Estimates for ideal, clean interfaces

I4/mmm Pt2Si(112) on Cmcm VB(010)
functional: ML-estimated r2SCAN+rVV10
work of separation (WoS): 3.96 J/m2

γ′-Cu3Al (100) deposited on orthorhombic P (010)
functional: ML-estimated r2SCAN+rVV10
remark: this method failed a lab check: work of separation
work of separation (WoS): 1.04 J/m2

hexagonal ScB2 (0001) deposited on orthorhombic PbO (100)
functional: ML-estimated r2SCAN+rVV10
remark: this method failed a lab check: work of separation
work of separation (WoS): 0.76 J/m2

hexagonal Cr2AlC (0001) deposited on monoclinic MoO2 (010)
functional: ML-estimated r2SCAN+rVV10
work of separation (WoS): 3.62 J/m2

I4/mcm Ir3Si(101) on Pm-3m HoTl(111)
functional: ML-estimated r2SCAN+rVV10
work of separation (WoS): 3.85 J/m2

film of Ce (111) on Ti-terminated Ti3AlC2 (0001)
functional: ML-estimated r2SCAN+rVV10
remark: this method has passed no lab check, and failed one on pairs that react
interfacial cleavage energy: 2.9 J/m2

R-3m As(0001) on P42/nmc HgI2(001)
functional: ML-estimated r2SCAN+rVV10
remark: this method failed a lab check: work of separation
work of separation (WoS): 0.23 J/m2

orthorhombic BiInO3 (100) deposited on cubic Cu3TaSe4 (110)
functional: ML-estimated r2SCAN+rVV10
work of separation (WoS): 0.86 J/m2

cubic Laves phase PrPt2 (110) deposited on M'-GdTaO4 (001)
functional: ML-estimated r2SCAN+rVV10
remark: this method failed a lab check: work of separation
work of separation (WoS): 1.5 J/m2

tetragonal MoSi2 (110) deposited on orthorhombic CuTe (001)
functional: ML-estimated r2SCAN+rVV10
work of separation (WoS): 1.08 J/m2

film of RuAl (110) on KBr (001)
functional: ML-estimated r2SCAN+rVV10
remark: this method failed a lab check: a work of adhesion's change between two substrates
interfacial cleavage energy: 0.48 J/m2

hexagonal Co (10-10) deposited on tetragonal CdGeAs2 (101)
functional: ML-estimated r2SCAN+rVV10
remark: this method failed a lab check: work of separation
work of separation (WoS): 1.85 J/m2

tetragonal CsN3 (110) deposited on monoclinic PbTi3O7 (001)
functional: ML-estimated r2SCAN+rVV10
work of separation (WoS): 0.28 J/m2

kagome CoSn (0001) deposited on orthorhombic PtGe2 (101)
functional: ML-estimated r2SCAN+rVV10
work of separation (WoS): 2.9 J/m2

cubic VH2 (111) deposited on cubic TaN (100)
functional: ML-estimated r2SCAN+rVV10
work of separation (WoS): 2.35 J/m2

trigonal Ta2C (10-10) deposited on hexagonal Pt2B (10-10)
functional: ML-estimated r2SCAN+rVV10
work of separation (WoS): 5.46 J/m2

cubic MgPd (100) deposited on L12 HfIr3 (100)
functional: ML-estimated r2SCAN+rVV10
work of separation (WoS): 3.94 J/m2

δ-NbN (100) deposited on hexagonal BN (0001)
functional: ML-estimated r2SCAN+rVV10
remark: this method failed a lab check: work of separation
work of separation (WoS): 0.42 J/m2

monoclinic NbAs2 (10-1) deposited on hexagonal Pm (0001)
functional: ML-estimated r2SCAN+rVV10
work of separation (WoS): 2.68 J/m2

P63mc KSnAs(10-10) on Pm-3m KHgF3(100)
functional: ML-estimated r2SCAN+rVV10
work of separation (WoS): 1.55 J/m2

C15 PrMg2 (100) deposited on hexagonal Ru (10-10)
functional: ML-estimated r2SCAN+rVV10
work of separation (WoS): 3.8 J/m2

film of Pd (001) on Zr-terminated CaZrO3 (010)
functional: ML-estimated r2SCAN+rVV10
remark: this method failed a lab check: a work of adhesion's change between two substrates
interfacial cleavage energy: 1.57 J/m2

tetragonal Zr5Te4 (110) deposited on tetragonal K2HgO2 (001)
functional: ML-estimated r2SCAN+rVV10
remark: this method failed a lab check: work of separation
work of separation (WoS): 0.32 J/m2

rhombohedral NaHoS2 (10-14) deposited on hexagonal BaAgP (10-10)
functional: ML-estimated r2SCAN+rVV10
work of separation (WoS): 0.57 J/m2

P6/mmm YSi2(10-11) on Pm-3m FeRh(111)
functional: ML-estimated r2SCAN+rVV10
work of separation (WoS): 2.97 J/m2

fluorite ThO2 (111) deposited on InSe (0001) [P6_3/mmc]
functional: ML-estimated r2SCAN+rVV10
work of separation (WoS): 0.51 J/m2

Ba(110) on TaSi2(10−11) (C40 structure)
functional: ML-estimated r2SCAN+rVV10
remark: this method has passed no lab check, and failed one on pairs that react
interfacial cleavage energy: 1.99 J/m2

hexagonal MoN (11-20) deposited on monoclinic Sr2Ru3O10 (100)
functional: ML-estimated r2SCAN+rVV10
work of separation (WoS): 2.68 J/m2

hexagonal Cr2AlC (0001) deposited on tetragonal CuMnAs (100)
functional: ML-estimated r2SCAN+rVV10
work of separation (WoS): 3.9 J/m2

tetragonal Mo2B (001) deposited on tetragonal Cu2ZnSnSe4 (100)
functional: ML-estimated r2SCAN+rVV10
remark: this method failed a lab check: work of separation
work of separation (WoS): 2.95 J/m2

cubic Ta3Al2C (110) deposited on fcc Au (110)
functional: ML-estimated r2SCAN+rVV10
work of separation (WoS): 4.04 J/m2

orthorhombic Ta5B6 (010) deposited on tetragonal Fe2B (001)
functional: ML-estimated r2SCAN+rVV10
work of separation (WoS): 7.11 J/m2